Estimates from a network trained on simulations for materials that may not exist (not simulated directly).

We ran ML-r²SCAN shifted to the HSE06 gap on TiV₃Ag₂O₄F₁₁ [P1, no. 1] and found that its estimated offset of the absorption onset above the band gap is 0.04 eV. When NiTeO₄ [P2/m, no. 10] is calculated with ML-r²SCAN+U+rVV10 shifted to the HSE06 gap, the estimated offset of the absorption onset above the band gap is 0.84 eV. We ran ML-r²SCAN shifted to the HSE06 gap on Na₄VN₃ [Ibca, no. 73] and found that its estimated offset of the absorption onset above the band gap is 0.26 eV. When LaGaIr2S6 [Pn-3] is calculated with ML-r²SCAN shifted to the HSE06 gap, the estimated offset of the absorption onset above the band gap is 0.20 eV. We ran ML-r²SCAN shifted to the HSE06 gap+SOC on Cs₃Pb₂Cl₇ [I4/mmm, no. 139] and found that its estimated offset of the absorption onset above the band gap is 0.00 eV. We ran ML-r²SCAN+rVV10 shifted to the HSE06 gap on RbLiY₂S₄ [Cmcm, no. 63] and found that its estimated offset of the absorption onset above the band gap is 0.58 eV. When NaCuBr₃ [P6₁22, no. 178] is calculated with ML-r²SCAN+rVV10 shifted to the HSE06 gap, the estimated offset of the absorption onset above the band gap is 0.06 eV. We ran ML-r²SCAN+rVV10 shifted to the HSE06 gap on Ca₃SnS₄ [Pmm2, no. 25] and found that its estimated offset of the absorption onset above the band gap is 0.07 eV. We ran ML-r²SCAN+rVV10 shifted to the HSE06 gap on C12H8Cl5NO [P-1] and found that its estimated offset of the absorption onset above the band gap is 0.07 eV. When LiSrAlH₆ [P3̄1c, no. 163] is calculated with ML-r²SCAN shifted to the HSE06 gap, the estimated offset of the absorption onset above the band gap is 0.93 eV. We ran ML-r²SCAN shifted to the HSE06 gap on YRhF₆ [Fm3̄m, no. 225] and found that its estimated offset of the absorption onset above the band gap is 0.46 eV. When C₁₁H₁₀N₂O [Cc, no. 9] is calculated with ML-r²SCAN+rVV10 shifted to the HSE06 gap, the estimated offset of the absorption onset above the band gap is 0.05 eV. When Ac6Ge3Br4Cl2 [I4/mmm] is calculated with ML-r²SCAN+rVV10 shifted to the HSE06 gap, the estimated offset of the absorption onset above the band gap is 0.16 eV. When Sr₄PaGa₅Si₂B₂O₂₁ [P1, no. 1] is calculated with ML-r²SCAN shifted to the HSE06 gap, the estimated offset of the absorption onset above the band gap is 0.15 eV. When TaMg₂ScO₆ [R3, no. 146] is calculated with ML-r²SCAN shifted to the HSE06 gap, the estimated offset of the absorption onset above the band gap is 0.07 eV. We ran ML-r²SCAN shifted to the HSE06 gap+SOC on NaHgP3O9 [P-1] and found that its estimated offset of the absorption onset above the band gap is 0.49 eV. We ran ML-r²SCAN+rVV10 shifted to the HSE06 gap on InFeSiS₅ [Pbca, no. 61] and found that its estimated offset of the absorption onset above the band gap is 0.10 eV. We ran ML-r²SCAN shifted to the HSE06 gap on Ca₂PdH₄ [Pmmn, no. 59] and found that its estimated offset of the absorption onset above the band gap is 0.34 eV. We ran ML-r²SCAN+U shifted to the HSE06 gap on SrScCoFeO6 [Cm] and found that its estimated offset of the absorption onset above the band gap is 0.26 eV. When Ba₆As₂PBr₃ [C2/m, no. 12] is calculated with ML-r²SCAN+rVV10 shifted to the HSE06 gap, the estimated offset of the absorption onset above the band gap is 0.06 eV. When CsCo(SO₄)₂ [P1̄, no. 2] is calculated with ML-r²SCAN+U shifted to the HSE06 gap, the estimated offset of the absorption onset above the band gap is 0.04 eV. We ran ML-r²SCAN+rVV10 shifted to the HSE06 gap on Rb₂HgS₂ [P2₁/c, no. 14] and found that its estimated offset of the absorption onset above the band gap is 0.24 eV. When AgUO₃Cl [P2₁/m, no. 11] is calculated with ML-r²SCAN+rVV10 shifted to the HSE06 gap, the estimated offset of the absorption onset above the band gap is 0.08 eV. We ran ML-r²SCAN+rVV10 shifted to the HSE06 gap on ZrSe₂O [P2₁/m, no. 11] and found that its estimated offset of the absorption onset above the band gap is 0.53 eV.